These calculated values have been blurred a little, so none is exact

A complex of substitutional B on the Si site and substitutional B on the Si site in sinoite (disilicon dinitride oxide) was studied in approximate DFT-HSE06 (remark: the host may rearrange around B_Si–B_Si(+1)), where its association energy for (B(Si)–B(Si))[+] from B(Si)[0] + B(Si)[+] (positive means attraction) equals 1.99 eV.

Ca on Hf's site next to Sr on Hf's site in monoclinic HfO2 (P21/c) was studied in approximate DFT-HSE06 (remark: the host may rearrange around Ca_Hf–Sr_Hf(-2)), where its (2−/4−) thermodynamic transition level above the valence band edge equals 2.11 eV.

A complex of a C self-interstitial and a C self-interstitial in cubic diamond (carbon) was studied in approximate DFT-HSE06, where its association energy for (C(i)–C(i))[−] from C(i)[−] + C(i)[0] (positive means attraction) equals 6.42 eV.

Within approximate DFT-HSE06, a complex of substitutional Sn on the Ga site and substitutional B on the Ga site in cubic gallium arsenide is found to have an association energy for (B(Ga)–Sn(Ga))[+] from B(Ga)[0] + Sn(Ga)[+] (positive means attraction) of 0.03 eV.